Values estimated by a neural network for possibly hypothetical materials (not calculations).

Formula & Method & Remark & Estimated Tauc gap [eV] \\
\hline
amorphous Co44Mg42B14 oxide & ML-r2SCAN with HSE06's shift & a learned potential made the glass; this method failed a lab check & 3.95 \\
amorphous (ZrO$_2$)$_{0.72}$(SiO$_2$)$_{0.2}$(HfO$_2$)$_{0.08}$ & ML-r2SCAN with HSE06's shift & a learned potential made the glass; this method failed a lab check & 5.26 \\
amorphous 30.7Al$_2$O$_3$·54.9TeO$_2$·14.4ZrO$_2$ & ML-r2SCAN with HSE06's shift & a learned potential made the glass; this method failed a lab check & 4.01 \\
amorphous Al$_{45}$Ge$_5$S$_{50}$ & ML-r2SCAN with HSE06's shift & a learned potential made the glass; this method failed a lab check & 2.66 \\